Output of a DFT surrogate for possibly hypothetical materials (not simulated directly):

Q: What does ML-r²SCAN+rVV10 give for the interface between Ca (111) and shcherbinaite-type V₂O₅ (001) (remark: this method failed a lab check)?
A: The ideal work of separation (W_sep) is 3.96 J/m2.